Source of all values: a machine-learned model estimating the named method's output, not calculations or measurements. Some random noise has been added.

For reference, the surrogate r2SCAN bulk-to-interface segregation energy for the Cu/Si(110) heterointerface hosting one In atom in place of a host Si atom (remark: an idealized interface) is -1.2 eV.
For the Fe(110)-on-rock salt-type HfC(001) interface carrying Si at 0.38 monolayer coverage (remark: not checked against measurements), the surrogate r2SCAN work of separation is about 2.8 J/m2.
Modelling the nearest-neighbour configuration of an extra H atom on the monolayer and an added vanadium atom on top of the layer in monolayer WSe2 with surrogate HSE06, one finds that the binding energy (separated minus paired, all defects neutral) is 0.9 eV.
Within surrogate HSE06, the pair binding strength (energy by which the neutral pair lies below its separate neutral constituents) for the 1NN complex of the Ni_Sc substitutional defect with Te on the O sublattice in Sc2O3 (Ia-3) comes to 2.48 eV.
